ML-r2SCAN gives neutral V_Cu in Cu2NiSr3 (space group P-3m1) (Cu-rich growth conditions) a defect formation energy of 0.13 eV.

ML-r²SCAN+rVV10 with HSE06 band edges gives the copper(001)–Sr-ended strontium hafnate (101) (orthorhombic perovskite structure) interface a Schottky barrier to the conduction band of 2.40 eV.

ML-r²SCAN and r²SCAN+rVV10 predicts that LiRbCl2 (space group C2/c) has a high-frequency relative permittivity of 2.38.

ML-r²SCAN+rVV10 predicts that amorphous Zr–H (45 at.% Zr and 55 at.% H, 1.818 g/cc) (remark: a learned potential made the glass) has a Young's modulus of elasticity of 96 GPa.